A machine-learned model estimated all of the following values to approximate the stated functional; they are not calculations or measurements. Some random noise has been added.

ML-predicted r2SCAN+rVV10 | an overlayer of gold (001) on Hf-terminated orthorhombic perovskite-structured strontium hafnate (101) with 0.62 ML of hydrogen at the buried interface (remark: this method failed a lab check: a work of adhesion's change between two substrates) | relaxed interfacial work of separation | 0.8 J m⁻²
Question: For CuZn (110) in contact with fluorite-structured cobalt disilicide (111) across an interface containing an amount of fluorine equivalent to 0.12 ML (remark: this method has passed no lab check, and failed one on pairs that react), what is the work of separation (relaxed, with the impurity staying on whichever surface gives the lower energy) in ML-predicted r2SCAN+rVV10? Answer: 2.0 J m⁻².
According to ML-predicted DFT (r2SCAN), the relaxed film-substrate work of separation for the osmium (0001)/δ-MoN-structured molybdenum mononitride (10-10) junction incorporating an amount of oxygen equivalent to 0.85 ML (remark: not checked against measurements) equals about 1.23 J m⁻².
When a layer of rhodium (111) on a substrate of rock salt-structured lithium fluoride (110) with 9.0 fluorine atoms per square nanometre sandwiched between them (remark: not checked against measurements) is treated with ML-predicted DFT (r2SCAN), the work of separation (relaxed separated slabs minus the joined interface, per unit area, with the impurity on its preferred side) is about 0.7 J m⁻².
We consider a film of zirconium (0001) on Ti-terminated aluminium diboride-structured titanium diboride (0001) with a sheet density of 1.3e15 titanium atoms per cm² at the interface (remark: this method has passed no lab check, and failed one on pairs that react), for which the ML-predicted r2SCAN+rVV10 film-substrate work of separation (including relaxation, with the impurity remaining on the surface where it is more stable) is 3.9 J m⁻².
The ML-predicted DFT (r2SCAN) functional places the separation energy per unit area (after relaxation, impurity kept on the side that minimizes the energy) for an interface holding 1.71 ML of chlorine between lead (001) and Fe2P-structured palladium silicide (10-11) (remark: not checked against measurements) at 1.0 J m⁻².
Going by ML-predicted r2SCAN+rVV10, the work of separation for iridium (111) in contact with rock salt-structured titanium nitride (110) across an interface containing 8.7 atoms/nm² of magnesium (remark: this method has passed no lab check, and failed one on pairs that react) should be 3.48 J m⁻².
Here the relaxed work of separation (impurity left on the energetically preferred surface) for the molybdenum (110)/rhombohedral perovskite-structured lanthanum aluminate (10-14) stack with 2/3 ML of aluminum between the layers (remark: not checked against measurements) is given by ML-predicted DFT (r2SCAN) as 1.23 J m⁻².
Result for CuAu (101) in contact with anti-CdI2-structured tantalum hemicarbide (01-11) across an interface containing 9.6 atoms/nm² of chlorine (remark: this method has passed no lab check, and failed one on pairs that react), ML-predicted r2SCAN+rVV10 level, relaxed adhesion energy (work per area to split the interface, minimized over which surface keeps the impurity): 0.4 J m⁻².
